ML estimates for real and hypothetical materials (not first-principles results):

compound	symmetry	case	method	remark	result
Li3LaAs2	Pmn2_1	hydrogen interstitial	an ML model of the study of a defect (r2SCAN+rVV10, against HSE06's band edges)	further charges may be stable	formation energy of the defect with the Fermi level at mid-gap, under growth conditions that favour it 1.10 eV
Mg2BiV3O11	P-1	vanadium-on-bismuth antisite, in the growth that favours it most	ML-r2SCAN with HSE06 band edges	further charges may be stable	E_form (EF at midgap) 0.77 eV
RbY(SeO4)2	P-3	Rb vacancy, in the growth that favours it most	ML-r2SCAN with HSE06 band edges	further charges may be stable	E_form (EF at midgap) 0.41 eV
CaV2O5	Pmmn	N on O's site, in the growth that favours it most	ML-r2SCAN with HSE06 band edges	further charges may be stable	E_form (EF at midgap) 2.18 eV